Moreover, CsMnReCl₇ has an ML-estimated elastic constant C44 of 7.9 gigapascals.